Within ML-r²SCAN, monoclinic HfZn3Fe2Sb3P12(100) surface (Cm, No. 8) is found to have a WF of 4.89 eV. orthorhombic Nb2FeSb3Se11 (Amm2, No. 38) was studied in ML-r2SCAN+rVV10, where its shear modulus of elasticity equals 17.3 GPa. Within ML-r2SCAN+rVV10, amorphous Si61Al27Zr6Ta6 oxide (remark: a learned potential made the glass) is found to have a modulus of elasticity in tension of 76 GPa. Within ML-r2SCAN+rVV10, single-layer GaTe on a NbSe2 electrode is found to have a work of adhesion W_adh for rigid separation of 0.26 J m⁻². orthorhombic Ba3Ti2N4O4(110) surface (Ima2, No. 46) (from the bulk band edges) was studied in ML-r2SCAN+U, where its ionisation energy equals 3.09 eV. Within ML-r²SCAN, SnGaCrO4 (I-4) is found to have a shear modulus of elasticity of 28.0 GPa. Within ML-RPBE, the (11-20) surface of Cu2Ni3Ga (P-3m1) is found to have a WF of 4.71 eV. Within ML-HSE06 + spin-orbit coupling, In0.3125Ga0.6875As0.3125Sb0.6875/InAs0.125P0.875 on In0.25Ga0.75As(001) (remark: this method failed a lab check) is found to have a conduction band discontinuity ΔEc (positive if higher in InAs0.125P0.875) of -0.25 eV. Se and C on each other's sites in hexagonal Zr2CSe (P63/mmc, No. 194) (charge: 0) was studied in ML-r²SCAN, where its site-exchange energy for two neighboring atoms equals 4.83 eV. Within ML-r2SCAN+U, triple perovskite Sr3NiTa2O9 is found to have a conduction-band effective mass of 1.13 m₀. Within ML-HSE06, the (100) surface of KGaGe2F8 (P-1) (from the bulk band edges) is found to have an ionisation energy of 7.20 eV. Within an ML model of a dielectric-dependent hybrid + spin-orbit coupling, the junction between β-(AlxGa1−x)2O3 (x = 0.375) and β-AlGaO3 on a (001) β-Al0.75In0.25GaO3 substrate (remark: this method failed a lab check) is found to have a valence band discontinuity ΔEv (positive if higher in β-Al0.75Ga1.25O3) of 0.06 eV. Within ML-GGA-PBEsol, orthorhombic Co8Pd (Amm2, No. 38) is found to have an intrinsic resistivity at 300 K of 3.34 μΩ·cm. Within ML-r2SCAN+rVV10, melt-quenched amorphous W–Te–Se (9 at.% W, 76 at.% Te and 15 at.% Se) (remark: a learned potential made the glass) is found to have a formation energy E_f of 0.04 eV atom⁻¹. A neutral missing O atom in tetragonal GdBi3O6 (P-42m, No. 111) (O-rich) was studied in ML-HSE06, where its ΔEf equals 3.22 eV. Within an ML model of a dielectric-dependent hybrid + spin-orbit coupling, the junction between PbZrxTi1−xO3 (x = 0.5) and SrxPb1−xSnO3 (x = 0.5) on a (001) PbHf0.75Ti0.25O3 substrate (remark: this method failed a lab check) is found to have a valence band discontinuity ΔEv (positive if higher in PbZr0.5Ti0.5O3) of 0.47 eV.